6H-SiC(000-1)–NbN interface by ML-r2SCAN with HSE06 band edges (remark: this method failed a lab check) -> Schottky barrier to the conduction band 1.09 eV
SiGe(001)–NiBi2 interface by ML-r2SCAN with HSE06 band edges (remark: this method failed a lab check) -> Schottky barrier to the conduction band 0.75 eV
GaN(000-1)–MoB interface by ML-r2SCAN with HSE06 band edges (remark: this method failed a lab check) -> Schottky barrier to the conduction band 0.36 eV
SiGe(001)–Ca5Au3 interface by ML-r2SCAN with HSE06 band edges (remark: this method failed a lab check) -> Schottky barrier to the conduction band 0.37 eV
GaN(0001)–Nb3In interface by ML-r2SCAN with HSE06 band edges (remark: this method failed a lab check) -> Schottky barrier to the conduction band 0.65 eV
CdS(000-1)–TiNi3 interface by ML-r2SCAN with HSE06 band edges (remark: this method failed a lab check) -> Schottky barrier to the conduction band 0.45 eV
CdS(0001)–ScB2 interface by ML-r2SCAN with HSE06 band edges (remark: this method failed a lab check) -> Schottky barrier to the conduction band -0.13 eV
AlGaN2(000-1)–La3In interface by ML-r2SCAN with HSE06 band edges (remark: this method failed a lab check) -> Schottky barrier to the conduction band 1.97 eV
Zr2Ni on β-Ga2O3(010) by ML-r2SCAN with HSE06 band edges (remark: this method failed a lab check) -> Schottky barrier to the conduction band 0.10 eV
Zr2Pd on GaAs(001) by ML-r2SCAN with HSE06 band edges (remark: this method failed a lab check) -> Schottky barrier to the conduction band 0.47 eV
Mg2Cu on AlN(000-1) by ML-r2SCAN with HSE06 band edges (remark: this method failed a lab check) -> Schottky barrier to the conduction band 2.01 eV
CdTe(110)–ScRh interface by ML-r2SCAN with HSE06 band edges (remark: this method failed a lab check) -> Schottky barrier to the conduction band -0.02 eV
Si(110)–Lu5Si3 interface, with interfacial Pt by ML-r2SCAN with HSE06 band edges (remark: this method failed a lab check) -> Schottky barrier to the conduction band 0.41 eV
O-terminated diamond(001)–Y5Sn3 interface by ML-r2SCAN with HSE06 band edges (remark: this method failed a lab check) -> Schottky barrier to the conduction band 3.76 eV
ScCu on In2AsP(110) by ML-r2SCAN with HSE06 band edges (remark: this method failed a lab check) -> Schottky barrier to the conduction band -0.22 eV
BaSi on BeTe(110) by ML-r2SCAN with HSE06 band edges (remark: this method failed a lab check) -> Schottky barrier to the conduction band 1.18 eV